Surrogate-model predictions

Formula	Method	Remark	Work of separation W_sep [J/m^2]
Ag3Sn(001)/Cr(100) interface	estimated r2SCAN+rVV10	-	2.47
I41md NbAs(001) on I4/mmm ZrAl3(001)	estimated r2SCAN+rVV10	-	3.4
Pt(100)/FeGa3(001) interface	estimated r2SCAN+rVV10	this method failed a lab check: work of separation	4.23
SnF3(100)/PbF4(001) interface	estimated r2SCAN+rVV10	-	0.63
ScNi2(100)/NaMgF3(101) interface	estimated r2SCAN+rVV10	this method failed a lab check: work of separation	1.09
R-3m RbHoO2(0001) on P63/mmc K3Sb(0001)	estimated r2SCAN+rVV10	-	0.58
ZrGeTe4(010)/Na2S(110) interface	estimated r2SCAN+rVV10	-	0.25
YCo5(11-21)/Ir(111) interface	estimated r2SCAN+rVV10	-	4.71
Nb2AlC(0001)/ZnGeAs2(110) interface	estimated r2SCAN+rVV10	this method failed a lab check: work of separation	3.23
GeS(100)/P(010) interface	estimated r2SCAN+rVV10	-	0.4
Pnma Ru4Si3(001) on Fm-3m NbN(100)	estimated r2SCAN+rVV10	-	2.65
P4/mmm NbRu(111) on P-3m1 SiTe2(10-10)	estimated r2SCAN+rVV10	-	3.04
BaS3(100)/RuAl2(001) interface	estimated r2SCAN+rVV10	-	1.56
Pnma SrRuO3(100) on F-43m GaAs(110)	estimated r2SCAN+rVV10	this method failed a lab check: work of separation	1.59
Zn(0001)/GeSe(001) interface	estimated r2SCAN+rVV10	this method failed a lab check: work of separation	0.54
P4/mmm MnPt(001) on P63/mmc CuAlO2(10-10)	estimated r2SCAN+rVV10	this method failed a lab check: work of separation	1.86
rhombohedral InSe(0001)/SrMg2N2(0001) interface	estimated r2SCAN+rVV10	-	0.41
ScSi(010)/InTaO4(010) interface	estimated r2SCAN+rVV10	this method failed a lab check: work of separation	2.17
TiC(100)/Ti9Se2(010) interface	estimated r2SCAN+rVV10	-	2.46
RbErO2(0001)/InAs(111)A interface	estimated r2SCAN+rVV10	-	0.29
CaPtO3(110)/Cu2ZnGeS4(110) interface	estimated r2SCAN+rVV10	-	1.23
NbB2(10-11)/cubic ZnS(110) interface	estimated r2SCAN+rVV10	this method failed a lab check: work of separation	0.93
AgMg(110)/NaCl(110) (rock salt structure) interface	estimated r2SCAN+rVV10	this method failed a lab check: a work of adhesion's change between two substrates	0.49
BaSnO3(100)/RbH(110) interface	estimated r2SCAN+rVV10	-	1.67